glassy Si–Sr–O–N (30.8 at.% Si, 7.2 at.% Sr, 48.3 at.% O and 13.6 at.% N) by ML-r²SCAN (remark: a learned potential made the glass) -> predicted gap with tail states 3.55 eV
CdTa2O6 [P42/mnm], (100) surface by ML-r²SCAN+rVV10 -> surface formation energy 1.34 J/m2
lithium telluride [Fm-3m, no. 225] by ML-r²SCAN -> conduction-band effective mass 0.39 m0
Fe3LiSi4 (11-20) [R3m, no. 160] by ML-r²SCAN -> surface formation energy 1.48 J/m2